Surrogate-model predictions

crystal, case, method, binding energy (positive if they attract) (Li_i(+1) + N_i(-1) → Li_i–N_i(0)) [eV]
monoclinic HfO2, pair made of a nitrogen interstitial defect and a lithium interstitial defect, ML-HSE06, 0.64